- Ba35ZnO36 [P1], (001) surface: ML-r2SCAN ionization potential (IP) 2.85 eV